Estimated by a model fitted to DFT

Task: estimate the ML-estimated HSE06 hybrid DFT result for a vacancy of Hf next to interstitial Cu in HfO2 [Pca21] (remark: shallow levels aren't counted).
Answer: (+1/0) level relative to the valence band maximum 1.39 eV

Q: What does ML-estimated HSE06 hybrid DFT give for C_{B}-F_{N} in h-BN (remark: shallow levels aren't counted)?
A: The (+2/+1) level relative to the valence band maximum is 0.92 eV.

Q: What does estimated HSE06 hybrid DFT give for Be_{i}-Co_{i} in ZB GaAs (remark: shallow levels aren't counted)?
A: The (+3/+1) level relative to the valence band maximum is 0.54 eV.

Task: estimate the ML-HSE06 hybrid DFT result for Re on Cu's site next to Ta on Cu's site in Cu2O [Pn-3m] (remark: shallow levels aren't counted).
Answer: (+3/+2) level relative to the valence band maximum 0.43 eV

Task: estimate the estimated HSE06 hybrid DFT result for Li_{Zr}-Ta_{Zr} in monoclinic ZrO2 (remark: shallow levels aren't counted).
Answer: (0/-2) level relative to the valence band maximum 1.51 eV

Q: What does ML-estimated HSE06 hybrid DFT give for Mg_{Si}-Y_{Si} in low quartz (SiO2) (remark: shallow levels aren't counted)?
A: The (+1/0) level relative to the valence band maximum is 0.94 eV.

Task: estimate the ML-HSE06 hybrid DFT result for Fe on In's site next to interstitial Cu in bixbyite In2O3 [Ia-3] (remark: shallow levels aren't counted).
Answer: (+1/0) level relative to the valence band maximum 2.07 eV

Q: What does ML-HSE06 hybrid DFT give for C_{O}-Co_{i} in HfSiO4 [I41/amd] (remark: shallow levels aren't counted)?
A: The (+4/+3) level relative to the valence band maximum is 1.87 eV.

Q: What does surrogate HSE06 hybrid DFT give for Hf_{Ge}-Zn_{Ge} in quartz-type GeO2 (remark: shallow levels aren't counted)?
A: The (-1/-2) level relative to the valence band maximum is 2.73 eV.

Task: estimate the ML-HSE06 hybrid DFT result for Pt_{Si}-Fe_{i} in diamond cubic Si (remark: shallow levels aren't counted).
Answer: (+1/0) level relative to the valence band maximum 0.46 eV

Task: estimate the ML-HSE06 hybrid DFT result for As on Al's site next to Te on N's site in wurtzite AlN [P63mc] (remark: shallow levels aren't counted).
Answer: (+1/-1) level relative to the valence band maximum 4.26 eV

Q: What does estimated HSE06 hybrid DFT give for Ge_{Si}-O_{i} in 3C-SiC [F-43m] (remark: shallow levels aren't counted)?
A: The (+1/0) level relative to the valence band maximum is 0.3 eV.